Approximate values: calculated results with some random noise added.

The approximate r2SCAN (VASP, on a learned potential's structure, cutoff ev: 450, grain ang: 14, mesh ang: 32, relaxed ang: 9, semicore: True) prediction for the energy of segregation per defect of the O-decorated Ru (10-11) grain boundary (interstitial sites 1 and 2 occupied) is about -2.09 eV.
Our approximate r2SCAN (Ansatz, relaxing) estimate of the energy of segregation per defect for the Cu Σ9(114) GB with S segregated to the spacious substitutional site is -0.45 eV.
Within approximate DFT (r2SCAN), the energy of segregation per defect for a Σ17(223) grain boundary in Cu with O in hole 1 comes to about -1.1 eV.
With approximate DFT (r2SCAN), the energy of segregation per defect for a Σ9(114) grain boundary in W (structure 2) with Cl at both interstitial site 2 and the spacious substitutional site is -2.9 eV.
Note that the approximate DFT (r2SCAN) energy of segregation per defect for a Σ27(115) grain boundary in Rh with O in hole 1 is about -1.57 eV.
Evaluating the energy of segregation per defect for the Σ5(210) GB of Ir with the loose-site Ir atom replaced by S with approximate HSE06 (VASP, on a learned potential's structure, coarse mesh) gives -2.5 eV.
This section concerns a 3-fold supercell of the rhodium Σ = 19 (331) grain boundary (form II) with H occupying interstice 2 and O in place of the tightly packed host atom, whose energy of segregation per defect in approximate DFT (r2SCAN) is -0.72 eV.
The short answer is that the approximate r2SCAN (Ansatz, relaxing) energy of segregation per defect for a co-doped Ru (20-21) grain boundary (O at interstitial position 1, H at interstitial position 3, Cl on the large-volume substitutional site) is about -1.75 eV.
With exchange and correlation described by approximate DFT (r2SCAN), the energy of segregation per defect for Σ7(123) Mo GB (form 2) + C_i (site 1) + C_Mo (tight site) is -2.01 eV.
Approximate HSE06 (VASP, on a learned potential's structure, coarse mesh) puts the energy of segregation per defect for a Σ3(112) CSL boundary in Mo hosting oxygen in interstitial void no. 2 at -1.83 eV.
For a system consisting of a Σ27(115) grain boundary in Rh with Cl in hole 1 and O in hole 3 and Si for its tight atom, the approximate r2SCAN (Ansatz, on a learned potential's structure, coarse mesh) energy of segregation per defect is about -1.74 eV.
We report the approximate r2SCAN (Ansatz, on a learned potential's structure, coarse mesh) energy of segregation per defect for a Σ13(510) grain boundary in Mo with C in hole 1 and C for its tight atom as about -1.45 eV.
The entry for a (20-23) grain boundary in Ru with C in hole 3 and S for its roomy atom and its tight atom taken out records the approximate DFT (r2SCAN) energy of segregation per defect as about -1.7 eV.
The approximate HSE06 (Ansatz, on a learned potential's structure, mesh ang: 32) number for the energy of segregation per defect of a Σ3(112) CSL boundary in W hosting oxygen in interstitial void no. 1 is about -1.7 eV.
The energy of segregation per defect obtained with approximate r2SCAN (VASP, on a learned potential's structure, cutoff ev: 450, mesh ang: 32, semicore: True) for a Σ3(112) grain boundary in W with H at interstitial site 3 and substitutional Si at the tight site is -0.2 eV.
Checked the approximate r2SCAN (Ansatz, relaxing) energy of segregation per defect for the second form of the Σ3 (110) twist boundary in copper with sulfur at interstitial position 3 and the host atom at the compressed site removed and got -1.04 eV.
When a Σ11(113) grain boundary in Rh with H in hole 1 is treated with approximate LDA (Quantum ESPRESSO, on a learned potential's structure, mesh ang: 32), the energy of segregation per defect is 0.27 eV.
This section concerns a Σ17(334) GB in Mo with S occupying interstitial position 3, whose energy of segregation per defect in approximate DFT (r2SCAN) is -2.6 eV.
